Estimates, from a fitted model

# ML-estimated refractive index; ML-estimated ε_0; ML-estimated rigidity [GPa]
KAlHfTe4: 2.80, 13, 11
BeAlHGeO5: 1.71, 7.1, 90
Ir2Er2S7: 3.28, 15, 51
Na2Cu2S3O12: 1.61, 6.6, 25
Ni2FeZnF8: 1.53, 6.3, 39
Zn0.8381Ba0.1479Te0.755Sb0.259: 3.34, 16, 23
PbMnO4: 2.77, 21, 72
CaIr0.32Pt0.68O3: 2.61, 13, 63